# A fitted model's guesses for possibly hypothetical materials

According to ML-r2SCAN+rVV10, amorphous silicon zirconium yttrium oxynitride (Si0.46Zr0.39Y0.15O1.128N0.531) (remark: a learned potential made the glass) has an E-modulus of 125 GPa.
According to ML-r2SCAN+rVV10, amorphous Ta0.48Ga0.28Ti0.24O2.1 (remark: a learned potential made the glass) has an E-modulus of 95 GPa.
At the ML-r2SCAN+rVV10 level, amorphous B50Al38Mg12 oxynitride with 11% N (remark: a learned potential made the glass) shows an E-modulus of 92 GPa.
At the ML-r2SCAN+rVV10 level, amorphous Al0.34Zr0.28K0.23Si0.15O1.48 (remark: a learned potential made the glass) shows an E-modulus of 74 GPa.
According to ML-r2SCAN+rVV10, amorphous Se0.44S0.32Ga0.19Ge0.05 (remark: a learned potential made the glass) has an E-modulus of 19.9 GPa.
According to ML-r2SCAN+rVV10, amorphous Hf0.57Si0.35Al0.08O1.96 (remark: a learned potential made the glass) has an E-modulus of 110 GPa.
At the ML-r2SCAN+rVV10 level, amorphous Si39Sr32Ca29 oxide (remark: a learned potential made the glass) shows an E-modulus of 67 GPa.
At the ML-r2SCAN+rVV10 level, amorphous Se0.41Sb0.4Si0.19 (remark: a learned potential made the glass) shows an E-modulus of 21.2 GPa.
According to ML-r2SCAN+rVV10, amorphous aluminum silicon oxynitride (Al0.72Si0.28O1.193N0.298) (remark: a learned potential made the glass) has an E-modulus of 156 GPa.
At the ML-r2SCAN+rVV10 level, amorphous Sn46In44Ge10 oxide (remark: a learned potential made the glass) shows an E-modulus of 114 GPa.
According to ML-r2SCAN+rVV10, amorphous aluminum hafnium yttrium oxynitride (Al0.53Hf0.24Y0.23O0.711N0.606) (remark: a learned potential made the glass) has an E-modulus of 150 GPa.
According to ML-r2SCAN+rVV10, amorphous Hf87Nb9Te4 oxide (remark: a learned potential made the glass) has an E-modulus of 139 GPa.
At the ML-r2SCAN+rVV10 level, amorphous Te0.55Ge0.34Se0.11 (remark: a learned potential made the glass) shows an E-modulus of 21.6 GPa.
At the ML-r2SCAN+rVV10 level, amorphous Te0.47Ge0.29C0.24 (remark: a learned potential made the glass) shows an E-modulus of 32.2 GPa.
According to ML-r2SCAN+rVV10, amorphous Se0.79Te0.13Si0.05As0.03 (remark: a learned potential made the glass) has an E-modulus of 13.1 GPa.
According to ML-r2SCAN+rVV10, amorphous BiBYOx (Bi:B:Y = 75:20:5) (remark: a learned potential made the glass) has an E-modulus of 44.6 GPa.